Compound  Functional  Remark  E<sub>v</sub>(film) - E<sub>v</sub>(substrate) [eV]
P-3m1 Pr<sub>2</sub>O<sub>3</sub> (0001) with a R-3c Al<sub>2</sub>O<sub>3</sub> (0001) overlayer  ML-r2SCAN+rVV10 with HSE06 band edges  4f levels left out  -0.88
R-3m CaCN<sub>2</sub> (01-12) with a Fm-3m BaO (100) overlayer, coincidence cell 2  ML-r2SCAN+rVV10 with HSE06 band edges  -  0.64
R-3 CrI<sub>3</sub> (0001) with an I4/mmm Rb<sub>2</sub>CaH<sub>4</sub> (001) overlayer  ML-r2SCAN+rVV10 with HSE06 band edges  -  0.49
Pm-3m SrTiO3(100) on R3m GeTe(11-20)  ML-r2SCAN+rVV10 with HSE06 band edges  -  -2.67
I4/mmm Bi<sub>2</sub>O<sub>2</sub>Se (103) with a P-3m1 Ac<sub>2</sub>O<sub>3</sub> (0001) overlayer  ML-r2SCAN+rVV10 with HSE06 band edges  -  -1.17
Pm-3m BaSnO<sub>3</sub> (100) with an I-42m Cu<sub>2</sub>HgGeS<sub>4</sub> (110) overlayer, coincidence cell 2  ML-r2SCAN+rVV10 with HSE06 band edges  -  1.55
Fm-3m PbF<sub>2</sub> (111) with a P-3m1 HfS<sub>2</sub> (0001) overlayer, coincidence cell 3  ML-r2SCAN+rVV10 with HSE06 band edges  -  0.58
P-4m2 InGaAs<sub>2</sub> (001) [zincblende (100)] with a Pna2<sub>1</sub> ZnSiN<sub>2</sub> (010) overlayer  ML-r2SCAN+rVV10 with HSE06 band edges  -  -1.82
I-42m Cu<sub>2</sub>CdSiTe<sub>4</sub> (001) with a R-3m BaNiF<sub>6</sub> (11-20) overlayer  ML-r2SCAN+rVV10 with HSE06 band edges  -  -3.35
R-3m BaTiF6(01-12) on P63mc CdSe(10-10)  ML-r2SCAN+rVV10 with HSE06 band edges  -  -4.59
Pnma CaSnO<sub>3</sub> (010) with a Fm-3m PbS (110) overlayer  ML-r2SCAN+rVV10 with HSE06 band edges  -  2.81
Fd-3m Ge (100) with a P-3m1 MgI<sub>2</sub> (0001) overlayer  ML-r2SCAN+rVV10 with HSE06 band edges  -  -2.52
P2<sub>1</sub>/c La<sub>2</sub>SiO<sub>5</sub> (10-1) with a Pnma LaScO<sub>3</sub> (111) overlayer  ML-r2SCAN+rVV10 with HSE06 band edges  -  0.40
I4/mmm CaO<sub>2</sub> (001) with an I4<sub>1</sub>/a SrMoO<sub>4</sub> (001) overlayer  ML-r2SCAN+rVV10 with HSE06 band edges  -  -1.66
R-3m NaTlO<sub>2</sub> (10-14) with a R-3m KLaS<sub>2</sub> (10-14) overlayer  ML-r2SCAN+rVV10 with HSE06 band edges  -  0.77
I4/mmm Mg<sub>4</sub>Sb<sub>2</sub>O (001) with an I4/mmm SnF<sub>4</sub> (001) overlayer  ML-r2SCAN+rVV10 with HSE06 band edges  -  -5.72